Estimated by a model fitted to DFT

{"formula": "wurtzite AlN", "sg": "P63mc", "case": "Cl on N's site next to O on N's site", "xc": "ML-predicted hybrid DFT (HSE06)", "binding energy E_b for (Cl_N-O_N)^{•} from Cl_N^{×} + O_N^{•} (isolated defects minus complex) [eV]": 1}
{"formula": "alpha-Al2O3", "case": "calcium–aluminum complex (Ca_Al–Al_O)", "xc": "ML-predicted hybrid DFT (HSE06)", "binding energy E_b for (Al_O-Ca_Al)^{×} from Al_O^{•} + Ca_Al′ (isolated defects minus complex) [eV]": 1.45}
{"formula": "monoclinic HfO2", "sg": "P21/c, monoclinic", "case": "vanadium interstitial neighboring a tungsten-for-hafnium substitution", "xc": "surrogate hybrid DFT (HSE06)", "binding energy E_b for (W_Hf-vanadium_i)^{•••••} from W_Hf^{••} + vanadium_i^{•••} (isolated defects minus complex) [eV]": -1.05}
{"formula": "hexagonal GaN", "case": "manganese–gallium complex (Mn_i–Ga_i)", "xc": "ML-estimated hybrid DFT (HSE06)", "binding energy E_b for (Ga_i-Mn_i)^{••••} from Ga_i^{•••} + Mn_i^{•} (isolated defects minus complex) [eV]": -0.82}
{"formula": "Si-I", "case": "iron–bismuth complex (Fe_i–Bi_Si)", "xc": "ML-hybrid DFT (HSE06)", "remark": "shallow levels aren't counted", "donor level (+/0) below E_c [eV]": 0.09}
{"formula": "4H-SiC", "sg": "P63mc", "case": "Al on Si's site next to Ge on C's site", "xc": "estimated hybrid DFT (HSE06)", "binding energy E_b for neutral defects (isolated defects minus complex) [eV]": 0.89}
{"formula": "rutile GeO2", "sg": "P42/mnm, tetragonal", "case": "chromium–carbon complex (Cr_i–C_i)", "xc": "surrogate hybrid DFT (HSE06)", "binding energy E_b for neutral defects (isolated defects minus complex) [eV]": 1.98}
{"formula": "monoclinic ZrO2", "sg": "P21/c, monoclinic", "case": "chlorine–arsenic complex (Cl_i–As_O)", "xc": "ML-predicted hybrid DFT (HSE06)", "binding energy E_b for (As_O-Cl_i)′′ from As_O′ + Cl_i′ (isolated defects minus complex) [eV]": 0.3}